At the ML-HSE06 on a learned potential's paths level, Te migration by the interstitial mechanism in HgZn3Te4 in P-43m (path: the easiest) shows a barrier height for migration of 0.3 eV.